Sn3ZnPd4La2 in P-4m2 | ML-r2SCAN | real part of the dielectric constant at a wavelength of 633 nm -3.7
Sn3Pd2Y2 in C2/m | ML-r2SCAN | plasma frequency along the direction where it is lowest 3.34 eV
sodium dihydrogen orthophosphate in P21 | ML-r2SCAN | position of the strongest infrared absorption band 2968 cm^-1
WV2Br12 in C2/m | ML-HSE06 | birefringence magnitude 0.273